Surrogate-model predictions

According to estimated r2SCAN+rVV10, the Co2Si (100)/Na2Te (110) interface (remark: this method failed a lab check: work of separation) has a work of separation of 1.19 J/m².
According to estimated r2SCAN+rVV10, I4/mmm ZrH2(101) on Pna21 ZnCl2(110) (remark: this method failed a lab check: work of separation) has a work of separation of 0.89 J/m².
At the estimated r2SCAN+rVV10 level, the YPd3 (100)/ScSb (100) interface shows a work of separation of 2.97 J/m².
According to estimated r2SCAN+rVV10, Fm-3m LaMg3(111) on Pm-3m TiIr3(110) has a work of separation of 4.06 J/m².
At the estimated r2SCAN+rVV10 level, the ZrPtGe (100)/ScGe2 (010) interface shows a work of separation of 4.01 J/m².
At the estimated r2SCAN+rVV10 level, the hexagonal Co (0001)/WSe2 (0001) interface (remark: this method failed a lab check: work of separation) shows a work of separation of 0.88 J/m².
At the estimated r2SCAN+rVV10 level, Pnma Pt2Ge3(100) on Pbcn W2C(101) shows a work of separation of 4.1 J/m².
At the estimated r2SCAN+rVV10 level, the Pt3Sn (111)/LaScO3 (100) interface (remark: this method failed a lab check: a work of adhesion's change between two substrates) shows a work of separation of 1.24 J/m².
At the estimated r2SCAN+rVV10 level, CoAl(110) on CeO2(110) (fluorite structure) (remark: this method failed a lab check: a work of adhesion's change between two substrates) shows a work of separation of 1.56 J/m².
According to estimated r2SCAN+rVV10, the NbRh3 (100)/In (110) interface has a work of separation of 3.23 J/m².
According to estimated r2SCAN+rVV10, the Nb6C5 (11-1)/Pt3Ge (211) interface has a work of separation of 4.02 J/m².
According to estimated r2SCAN+rVV10, the δ-NbN (100)/ZnIn2Te4 (001) interface (remark: this method failed a lab check: work of separation) has a work of separation of 1.23 J/m².
At the estimated r2SCAN+rVV10 level, the PtS (100)/CaMg2N2 (0001) interface shows a work of separation of 2.15 J/m².
According to estimated r2SCAN+rVV10, the Nb3S4 (10-10)/Y2BiO2 (101) interface has a work of separation of 1.35 J/m².
According to estimated r2SCAN+rVV10, the Ti3AlC2 (0001)/Ca (110) interface has a work of separation of 1.75 J/m².
At the estimated r2SCAN+rVV10 level, the BiO2 (100)/cubic C (110) interface shows a work of separation of 0.52 J/m².